- monoclinic ZnSrF₄ (space group C2/m), (221̄) facet: ML-DFT (r2SCAN) surface energy γ 0.45 J/m²
- β-Al0.75In0.25GaO3/β-Al1.5Ga0.5O3 on β-Ga2O3(001): an ML model of a dielectric-dependent hybrid + SOC (remark: this method failed a lab check) barrier height for holes going from β-Al₀.₇₅In₀.₂₅GaO₃ to β-Al₁.₅Ga₀.₅O₃ 0.25 eV